According to ML-r2SCAN, amorphous Fe-B-W (44 at.% B and 9 at.% W, balance Fe) (remark: a learned potential made the glass) has a mean coordination number ⟨r⟩ of 11.